NiPt2Se4 (Fd-3m) by ML-r2SCAN meta-GGA => αV/3 at 300 K 8.8 ppm/K